At the ML-r2SCAN with hybrid band edges level, Si with a Zn₂La₂O₅ overlayer (remark: a learned potential made the glass; this method failed a lab check) shows a conduction-band offset ΔEc (Zn₂La₂O₅ relative to Si) of 0.90 eV. According to ML-r²SCAN, Ta₂Ir₂GeSi [#115] has a low-frequency dielectric constant of 23.6. According to ML-r2SCAN+rVV10, Ca₂GeTe₃ [#71] (remark: without LO-TO splitting) has a highest optical phonon frequency at Γ of 191 cm⁻¹. According to ML-r²SCAN, K on a 3C-SiC(001) substrate has an interfacial energy of 1.87 J/m2. According to ML-r2SCAN+D3, melt-quenched amorphous Sn₄₃Si₆Te₁₆Se₃₅ (remark: a learned potential made the glass) has a ΔE_form of -0.22 eV/atom. At the ML-r2SCAN with HSE06's shift level, melt-quenched amorphous Ge₄₈As₁₈Se₃₄ (remark: a learned potential made the glass; this method failed a lab check) shows a predicted Tauc gap of 0.64 eV. At the ML-r2SCAN+rVV10 level, Bi and S on each other's sites in Bi2S3 [R-3m] (charge: 0) shows an antisite pair formation energy (nearby sites) of 2.80 eV. At the ML-r2SCAN+rVV10 with HSE06 band edges level, hexagonal Ru₇B₃(112̄0)/cubic RuSi(100) (remark: this method failed a lab check) shows a barrier height ΦBn of 0.40 eV. According to ML-r²SCAN, amorphous Si47Mg29Al24 oxide (remark: a learned potential made the glass) has a ΔE_form of -2.97 eV/atom. At the ML-HSE06 level, LaTh₂I₂F₂ [#148] shows a predicted bandgap of 0.13 eV. At the ML model of the study of adsorption in HSE06+D4 (starting from r2SCAN+rVV10's structures) level, the (11-20) surface of La2Y2LuBiS9 [R3c] shows a ΔE_ads(CO) at the HSE06-D4 level of -0.72 eV. At the ML-r²SCAN level, Cs₄NbCo₄AgO₉ [#4] shows a me* of 1.57 m_e.